Neural-network predictions for real and hypothetical materials (not simulated directly)

crystal & method & remark & zero-frequency dielectric constant \\
\hline
non-crystalline Al26.4Bi13.6O60 & ML-r2SCAN & a learned potential made the glass & 14 \\
non-crystalline ScSiSbTe (atomic ratio Sc:Si:Sb:Te = 32:46:9:13) & ML-r2SCAN & a learned potential made the glass & 19 \\
non-crystalline Si–Al–Nb–O–N (23.8 at.% Si, 7.1 at.% Al, 6.3 at.% Nb, 40.9 at.% O and 22 at.% N) & ML-r2SCAN & a learned potential made the glass & 8 \\
amorphous Al89Sc11 oxynitride with 50% N & ML-r2SCAN & a learned potential made the glass & 11 \\
amorphous Y38Zr37Lu15Ti10 oxide & ML-r2SCAN & a learned potential made the glass & 21 \\
non-crystalline Ge–In–Y–B–O–N (14 at.% Ge, 11.3 at.% In, 10.1 at.% Y, 3.5 at.% B, 51.8 at.% O and 9.1 at.% N) & ML-r2SCAN & a learned potential made the glass & 14 \\
non-crystalline Hf–La–O–N (33.5 at.% Hf, 3.7 at.% La, 43.3 at.% O and 19.5 at.% N) & ML-r2SCAN & a learned potential made the glass & 23 \\
non-crystalline Si–Sr–Ca–O–N (20 at.% Si, 12.7 at.% Sr, 9.8 at.% Ca, 47.8 at.% O and 9.8 at.% N) & ML-r2SCAN & a learned potential made the glass & 10 \\
amorphous Ge38Se41Te21 & ML-r2SCAN & a learned potential made the glass & 15 \\
non-crystalline AlInSe (atomic ratio Al:In:Se = 21:21:58) & ML-r2SCAN & a learned potential made the glass & 13 \\
non-crystalline GeSiS (atomic ratio Ge:Si:S = 19:36:45) & ML-r2SCAN & a learned potential made the glass & 9 \\
non-crystalline Si16.5Y9.3Al6.1Ti3.9O64.1 & ML-r2SCAN & a learned potential made the glass & 9 \\
amorphous Ti52Hf44Al4 oxide & ML-r2SCAN & a learned potential made the glass & 23 \\
amorphous K33Sb39Se21Te7 & ML-r2SCAN & a learned potential made the glass & 22 \\
amorphous In72Ta28 oxide & ML-r2SCAN & a learned potential made the glass & 18 \\
non-crystalline Si23.6P5.8Zr2.9O67.6 & ML-r2SCAN & a learned potential made the glass & 4.6 \\
amorphous Si38S48Hf14 & ML-r2SCAN & a learned potential made the glass & 9 \\
non-crystalline Si19Al16.1Ca1.5O63.5 & ML-r2SCAN & a learned potential made the glass & 5.7 \\
amorphous Al66Ta27Nb7 oxide & ML-r2SCAN & a learned potential made the glass & 12 \\
non-crystalline SiSbSeS (atomic ratio Si:Sb:Se:S = 26:24:26:24) & ML-r2SCAN & a learned potential made the glass & 10 \\
non-crystalline Al16.9Si13Sr9.4O60.7 & ML-r2SCAN & a learned potential made the glass & 8 \\
non-crystalline GeAsSe (atomic ratio Ge:As:Se = 19:42:39) & ML-r2SCAN & a learned potential made the glass & 12 \\
amorphous As49Te44S7 & ML-r2SCAN & a learned potential made the glass & 23 \\
non-crystalline NbPTeSe (atomic ratio Nb:P:Te:Se = 30:18:21:31) & ML-r2SCAN & a learned potential made the glass & 19 \\
non-crystalline AsSbSe (atomic ratio As:Sb:Se = 14:32:54) & ML-r2SCAN & a learned potential made the glass & 24 \\
non-crystalline GeAsTeSe (atomic ratio Ge:As:Te:Se = 30:45:14:11) & ML-r2SCAN & a learned potential made the glass & 20 \\
non-crystalline HfSbSe (atomic ratio Hf:Sb:Se = 16:22:62) & ML-r2SCAN & a learned potential made the glass & 23 \\
glassy (Ga2O3)0.55(GeO2)0.45 & ML-r2SCAN & a learned potential made the glass & 10 \\
amorphous Ga55As14Ge9Se22 & ML-r2SCAN & a learned potential made the glass & 18 \\
non-crystalline Ti20.9Al9Pb7.5O62.7 & ML-r2SCAN & a learned potential made the glass & 22 \\
non-crystalline MgInSe (atomic ratio Mg:In:Se = 26:26:48) & ML-r2SCAN & a learned potential made the glass & 16 \\
non-crystalline Ga17.2Al15.6Zn5.3In2.9O58.9 & ML-r2SCAN & a learned potential made the glass & 11 \\